Estimated by a model fitted to DFT

TaC(100)/Tl(10-10) interface; ML-predicted r2SCAN+rVV10; W_sep 1.02 J/m^2
Nb3Sn(100)/CdCN2(01-12) interface; ML-predicted r2SCAN+rVV10 (remark: this method failed a lab check: work of separation); W_sep 1.8 J/m^2
YMg(110)/Pm(0001) interface; ML-predicted r2SCAN+rVV10; W_sep 1.86 J/m^2
MgF2(110)/NaRhO2(10-14) interface; ML-predicted r2SCAN+rVV10; W_sep 0.92 J/m^2
Fd-3m SrPd2(111) on P-3m1 SrZn2P2(0001); ML-predicted r2SCAN+rVV10 (remark: this method failed a lab check: work of separation); W_sep 1.55 J/m^2
Pm-3m ScRh3(111) on P63/mmc Ti3Al(0001); ML-predicted r2SCAN+rVV10; W_sep 5.36 J/m^2
YGa2(10-11)/Hf(0001) interface; ML-predicted r2SCAN+rVV10; W_sep 3.06 J/m^2
P-3m1 SrMg2N2(0001) on P-3m1 Nd2O2S(0001); ML-predicted r2SCAN+rVV10; W_sep 0.8 J/m^2
HoAs(100)/Hf2Si(101) interface; ML-predicted r2SCAN+rVV10; W_sep 1.99 J/m^2
V8N(100)/TiAlN2(110) [rock salt (100)] interface; ML-predicted r2SCAN+rVV10; W_sep 3.44 J/m^2
Pmmn TaNi3(001) on P-3m1 ZrS2(0001); ML-predicted r2SCAN+rVV10 (remark: this method failed a lab check: work of separation); W_sep 1.52 J/m^2
Ni3Ge(100)/Ti9Se2(010) interface; ML-predicted r2SCAN+rVV10; W_sep 4.1 J/m^2
PbTi3O7(001)/BaO2H2(001) interface; ML-predicted r2SCAN+rVV10; W_sep 1.58 J/m^2
Ir2P(111)/Pt3Ge2(100) interface; ML-predicted r2SCAN+rVV10; W_sep 3.44 J/m^2
P63/m Ba4Ta2O9(10-10) on F-43m NbFeSb(110); ML-predicted r2SCAN+rVV10; W_sep 0.84 J/m^2
Zn(0001) on VB(101) (CrB structure); ML-predicted r2SCAN+rVV10 (remark: this method has passed no lab check, and failed one on pairs that react); W_sep 2.81 J/m^2
Au(111)/Na3P(10-10) interface; ML-predicted r2SCAN+rVV10 (remark: this method failed a lab check: work of separation); W_sep 0.9 J/m^2
tetragonal GeO2(110)/ZrCl2(0001) interface; ML-predicted r2SCAN+rVV10; W_sep 0.39 J/m^2
TbMg(111)/Ge(111) interface; ML-predicted r2SCAN+rVV10 (remark: this method failed a lab check: work of separation); W_sep 2.52 J/m^2
MnPt(001)/TaB2(10-11) interface; ML-predicted r2SCAN+rVV10; W_sep 3.72 J/m^2
I4/mcm Co2B(101) on P63/mmc WS2(0001); ML-predicted r2SCAN+rVV10 (remark: this method failed a lab check: work of separation); W_sep 0.81 J/m^2
CdSnAs2(101)/RbIO3(11-20) interface; ML-predicted r2SCAN+rVV10; W_sep 0.39 J/m^2
HoRh(110)/Bi2Te2Se(0001) interface; ML-predicted r2SCAN+rVV10 (remark: this method failed a lab check: work of separation); W_sep 1.52 J/m^2
Nb2C(011)/Ti2N(210) interface; ML-predicted r2SCAN+rVV10; W_sep 3.73 J/m^2